Estimated by a model fitted to DFT

Q: What does ML-predicted HSE06 give for the nearest-neighbour pair of Na at an interstitial site and a single Te atom replacing Si in silicon?
A: The binding energy (positive if they attract) (Te_Si(+2) + Na_i(+1) → Te_Si–Na_i(+3)) is -0.74 eV.

Q: What does estimated r2SCAN give for interstitial Mo diffusion in SnO2 in P42/mnm (rutile, charge +6)?
A: The hopping barrier for long-range diffusion is 1.29 eV.

Task: estimate the ML-HSE06 result for N on Te's site next to Si on Zn's site in cubic ZnTe.
Answer: binding energy (Fermi level at mid-gap) 1.1 eV

Task: estimate the estimated HSE06 result for an extra, interstitial H atom next to a Ni_i interstitial in wurtzite GaN (remark: shallow levels aren't counted).
Answer: +2/+1 charge-state transition energy above the VBM 1.01 eV

Q: What does ML-estimated HSE06 give for the +1 state of Lu(i) in Sc2O3 in Ia-3 (bixbyite)?
A: The rate-limiting migration barrier is 1.97 eV.

Q: What does ML-predicted HSE06 give for the Cl_Si-V_C pair in 4H-SiC in P63mc?
A: The neutral binding energy is 3.89 eV.

Q: What does ML-predicted HSE06 give for the O interstitial immediately neighbouring one N atom in place of a host O atom in quartz (SiO2) in P3221 (remark: shallow levels aren't counted)?
A: The position of the 0/-1 level above the VBM is 3.78 eV.

Q: What does estimated HSE06 give for Ga occupying one N site next to the Hf_B substitutional defect in h-BN in P63/mmc (remark: shallow levels aren't counted)?
A: The ε(+1/0) referenced to the valence band edge is 2.54 eV.

Task: estimate the surrogate HSE06 result for Sn substituting for C next to a Fe interstitial in diamond (C).
Answer: binding energy of the complex formed via Sn_C(0) + Fe_i(0) → Sn_C–Fe_i(0) 0.44 eV

Q: What does estimated HSE06 give for interstitial N adjacent to Te on the S sublattice in cubic ZnS?
A: The binding energy (positive if they attract) (between neutral defects) is 0.12 eV.

Task: estimate the estimated HSE06 result for N on O's site next to interstitial Fe in B1 MgO.
Answer: binding energy of the complex formed via N_O(-1) + Fe_i(0) → N_O–Fe_i(-1) 0.35 eV

Q: What does ML-r2SCAN give for the +2 state of I(Ge) diffusing via V(Ge) in Ge (diamond-cubic)?
A: The migration barrier is 1.56 eV.

Task: estimate the ML-predicted HSE06 result for Sc on Hf's site next to Si on Hf's site in polar orthorhombic HfO2 (remark: shallow levels aren't counted).
Answer: location of ε(-1/-2) above the valence band edge 5.1 eV

Task: estimate the estimated HSE06 result for the 1NN complex of Sb occupying one Ga site with B occupying one Ga site in β-Ga2O3 (remark: shallow levels aren't counted).
Answer: distance of the +2/0 level below the conduction band 0.88 eV

Task: estimate the ML-estimated HSE06 result for one Cr atom in an interstitial position directly beside Hf occupying one Al site in θ-Al2O3 in C2/m (remark: shallow levels aren't counted).
Answer: position of the +1/0 level above the VBM 5.21 eV

Q: What does ML-estimated HSE06 give for the Nb_In-Si_In pair in CuAu-type InGaAs2 (an ordered alloy)?
A: The neutral-state association energy is 0.02 eV.

Q: What does ML-HSE06 give for Li replacing a Zr atom beside Fe substituting for Si in zircon-type ZrSiO4 (remark: shallow levels aren't counted)?
A: The -3/-4 charge-state transition energy above the VBM is 2.91 eV.

Task: estimate the ML-predicted HSE06 result for an In_Be substitution beside In in place of one Be atom in wurtzite BeO.
Answer: neutral-state association energy 2.15 eV

Task: estimate the surrogate r2SCAN result for Cd(Zr) diffusing via V(Zr) carrying total charge -6 in ZrO2 in P42/nmc (tetragonal).
Answer: migration energy 2.64 eV

Task: estimate the surrogate HSE06 result for Re on In's site next to Si on In's site in zinc-blende InP (remark: shallow levels aren't counted).
Answer: (+3/+2) level measured from the valence band maximum 0.34 eV

Task: estimate the surrogate r2SCAN result for interstitial Ru atoms [0] in WSe2 (bulk 2H).
Answer: migration barrier 1.47 eV

Task: estimate the ML-r2SCAN result for Pd migration by the interstitial mechanism in HfSiO4 in I41/amd (zircon-type, charge +3).
Answer: rate-limiting migration barrier 0.87 eV

Task: estimate the ML-HSE06 result for a Li interstitial beside an As_Ga substitution in zinc-blende GaAs in F-43m.
Answer: binding energy (attraction positive) for As_Ga(0) + Li_i(+1) → As_Ga–Li_i(+1) 0.32 eV

Q: What does ML-predicted HSE06 give for interstitial Li next to interstitial O in cubic Y2O3 in Ia-3?
A: The complex binding energy with E_F at mid-gap is 0.79 eV.